Estimates, from a fitted model

# ML-estimated unit-cell parameter c [Å]; ML-estimated thermal conductivity [W m⁻¹ K⁻¹]; ML-estimated polycrystalline bulk modulus [GPa]; ML-estimated volume per atom [Å³]
V0.86Nb1.14PdC (P63/mmc, hexagonal) = 12.4, 16.4, 209, 12.94
Cr0.76Fe1.24O3 (R-3c, rhombohedral) = 15.0, 8.9, 190, 10.08
Ti2P7Os12 (P-6, hexagonal) = 3.64, 9.5, 279, 13.61
cesium titanium trichloride (P63cm, hexagonal) = 7.5, 0.79, 18.4, 28.0
Be2YFe3O8 (P4/mmm, tetragonal) = 9.2, 5.9, 180, 10.15
MgRhP (P4/nmm, tetragonal) = 4.27, 10.7, 133, 14.88
Ti3O0.51Ge0.49 (P63/mmc) = 6.3, 4.58, 143, 14.91
PrFe0.31AsRu0.69O (P4/nmm, tetragonal) = 9.5, 2.78, 110, 17.43
Lu0.85Pd0.15 (P63/mmc, hexagonal) = 8.2, 12.5, 59, 26.6
BaFeBO3F2 (P63/m) = 8.5, 3.88, 76, 12.64
LuNi3B2 (P6/mmm) = 4.25, 32.8, 194, 11.03
DyPdSb (P-62m, hexagonal) = 6.1, 2.10, 96, 22.7
Sr0.94Mn0.81Te0.92W0.25O6 (P312, trigonal) = 6.6, 3.02, 97, 13.48
Al2FeNi5 (I4/mmm, tetragonal) = 8.6, 33.0, 165, 11.68
Sc2Au2Cd (P4/mbm, tetragonal) = 3.55, 23.2, 104, 19.72
LuAgTe2 (P-421m, tetragonal) = 4.91, 0.95, 46.2, 28.6
Ti5.008Si2.102Ge0.25Al0.64 (P63/mcm) = 5.4, 9.3, 131, 15.80
LaGa2Ni3 (P6/mmm, hexagonal) = 4.07, 24.0, 114, 15.94
RbFe2Pt2 (I4/mmm) = 8.8, 11.8, 69, 20.2